At the ML-r2SCAN+rVV10 level, W(110) on NaCl(110) (rock salt structure) (remark: this method failed a lab check) shows a work of separation of 0.63 J/m².
At the ML-r2SCAN+rVV10 level, Hf(0001) on Si3N4(0001) (β-silicon nitride structure) (remark: this method failed a lab check) shows a work of separation of 3.71 J/m².
At the ML-r2SCAN+rVV10 level, CuPd(110) on Nb2C(01−12) (anti-CdI2 structure) (remark: this method failed a lab check) shows a work of separation of 3.66 J/m².
At the ML-r2SCAN+rVV10 level, W(110) on GaPO4(01−12) (berlinite structure) (remark: this method failed a lab check) shows a work of separation of 1.83 J/m².
At the ML-r2SCAN+rVV10 level, Pd(001) on Ta-terminated TaN(0001) (tungsten carbide structure) (remark: this method failed a lab check) shows a work of separation of 5.90 J/m².
At the ML-r2SCAN+rVV10 level, Ga(010) on Y2SiO5(001) (X2 oxyorthosilicate structure) (remark: this method failed a lab check) shows a work of separation of 0.89 J/m².
At the ML-r2SCAN+rVV10 level, CoAl(110) on C(110) (diamond structure) (remark: this method failed a lab check) shows a work of separation of 4.38 J/m².
According to ML-r2SCAN+rVV10, Cu(111) on Na2O(111) (antifluorite structure) (remark: this method failed a lab check) has a work of separation of 0.55 J/m².
According to ML-r2SCAN+rVV10, Sn(100) on ZnO(10−10) (wurtzite structure) (remark: this method failed a lab check) has a work of separation of 0.94 J/m².
According to ML-r2SCAN+rVV10, Ru(0001) on Al-ended Nb2AlC(0001) (211 MAX structure) (remark: this method failed a lab check) has a work of separation of 4.85 J/m².
At the ML-r2SCAN+rVV10 level, CuAu(101) on BaF2(111) (fluorite structure) (remark: this method failed a lab check) shows a work of separation of 0.48 J/m².
According to ML-r2SCAN+rVV10, Al(001) on B-ended Ta2B(001) (CuAl2 structure) (remark: this method failed a lab check) has a work of separation of 3.36 J/m².
At the ML-r2SCAN+rVV10 level, Pt3Sn(111) on TaN(10−11) (ε-TaN structure) (remark: this method failed a lab check) shows a work of separation of 3.14 J/m².
At the ML-r2SCAN+rVV10 level, Pd(111) on K-ended KMgF3(001) (cubic perovskite structure) (remark: this method failed a lab check) shows a work of separation of 0.42 J/m².
At the ML-r2SCAN+rVV10 level, Bi(0001) on WO2(111) (tugarinovite structure) (remark: this method failed a lab check) shows a work of separation of 0.63 J/m².
At the ML-r2SCAN+rVV10 level, Pt3Sn(111) on B2O3(01−11) (trigonal boria structure) (remark: this method failed a lab check) shows a work of separation of 0.36 J/m².
According to ML-r2SCAN+rVV10, Be(0001) on TaN(10−11) (ε-TaN structure) (remark: this method failed a lab check) has a work of separation of 2.87 J/m².
According to ML-r2SCAN+rVV10, RuAl(110) on TiSi(210) (FeB structure) (remark: this method failed a lab check) has a work of separation of 3.83 J/m².
According to ML-r2SCAN+rVV10, Re(0001) on RuO2(100) (rutile structure) (remark: this method failed a lab check) has a work of separation of 3.38 J/m².
At the ML-r2SCAN+rVV10 level, Fe(110) on C-terminated Ti3AlC(001) (antiperovskite structure) (remark: this method failed a lab check) shows a work of separation of 3.95 J/m².
At the ML-r2SCAN+rVV10 level, CuAu(101) on MoN-terminated MoN(11−20) (δ-MoN structure) (remark: this method failed a lab check) shows a work of separation of 2.60 J/m².
According to ML-r2SCAN+rVV10, Ru(0001) on PdSi(011) (MnP structure) (remark: this method failed a lab check) has a work of separation of 3.82 J/m².
According to ML-r2SCAN+rVV10, La(001) on VC(110) (rock salt structure) (remark: this method failed a lab check) has a work of separation of 3.72 J/m².
According to ML-r2SCAN+rVV10, CoAl(110) on Ta3N5(011) (pseudobrookite structure) (remark: this method failed a lab check) has a work of separation of 1.76 J/m².